Estimates, from a fitted model

ML-estimated band gap [eV]
K2SBr6 | 2.1
Al0.97Fe0.03BO3 | 4.5
ordered MgSe0.5S0.5 | 4.7
N0.85O0.15 | 3.8
EuScAgS3 | 1.8
NaTbSe2 | 3.0
AgNi6Cl6 | 1.3
Ba0.04Ti4Pb1.96O9F2 | 3.0
CdNd2Te4 | 1.1
CsGeNO | 3.9
NaMnSe2O6 | 3.7
Si0.85Ge0.15S2 | 3.6
RbSb0.95Te2As0.05 | 0.48
CsLuZnS2.7Se0.3 | 3.1
Cd3.85Co0.15P2Cl3 | 2.2
NaBr0.03N0.97O2 | 3.2